Machine-learning estimates, not calculations

Compound, Space group, System, Method, Remark, Result
4H-SiC, -, V_Si-K_i pair, ML-predicted HSE06, shallow levels aren't counted, 0/-1 ionization level above the VBM 1.63 eV
wurtzite GaN, -, complex of a Cr atom at an interstitial site and interstitial Ni, ML-estimated HSE06, shallow levels aren't counted, ε(+3/+2) referenced to the valence band edge 0.71 eV
monoclinic ZrO2, -, complex of Ag on the Zr site and a Mg atom occupying a Zr site, surrogate HSE06, shallow levels aren't counted, transition level for -3/-4 relative to the VBM 2.34 eV
theta-Al2O3, C2/m, Si_O substitutional defect adjacent to As substituting for O, surrogate HSE06, -, energy released by the reaction As_O(-1) + Si_O(-1) → As_O–Si_O(-2) 0.49 eV
Ga2O3, -, "Co_i [+2], β-phase", ML-HSE06, -, activation energy for migration 0.43 eV
monoclinic HfO2, P21/c, Ni atom at an interstitial site beside Al on the Hf site, estimated HSE06, -, pair binding energy for a Fermi level at the conduction band's bottom 0.33 eV
w-AlN, -, single Mg atom replacing Al with the Na_Al substitutional defect as its nearest neighbour, ML-estimated HSE06, shallow levels aren't counted, +1/0 ionization level above the VBM 0.35 eV
diamond cubic silicon, "Fd3̄m, No. 227", complex formed by the vanadium interstitial and the nitrogen interstitial, ML-hybrid DFT (HSE06), -, "pairing energy (Nᵢ⁻ + vanadiumᵢ⁺ → (Nᵢ-vanadiumᵢ)⁰, energy cost of separating the pair) 2.29 eV"